MnN₂(010) slab (space group Pnnm) / ML-DFT (r2SCAN) / γ_surf 1.0 J/m²
W₂Ce₂O₇(123) slab (space group I4₁/a) / ML-r2SCAN+U / γ_surf 1.2 J/m²